Formula  Space group  Theory  Result
IrCuGe2  No. 164  ML-DFT (r2SCAN)  plasma frequency 6.5 eV
Ti3Ni3Ge2Te12  P4mm  ML-DFT (r2SCAN)  plasma frequency 1.9 eV
Sm5Si2Te2  No. 64  ML-r²SCAN+rVV10  plasma frequency 1.9 eV
SrIrB  Cmce  ML-r²SCAN, from the Fermi surface  average plasma frequency ωp 2.7 eV
Hf2CuAs3  No. 115  ML-DFT (r2SCAN)  plasma frequency 4.4 eV
GaCoCu2Pt2  No. 35  ML-DFT (r2SCAN)  plasma frequency 4.6 eV
TiMn5Rh6  No. 6  ML-DFT (r2SCAN)  plasma frequency 2.8 eV
La8NiIr8Pt7  No. 107  ML-DFT (r2SCAN)  plasma frequency 2.4 eV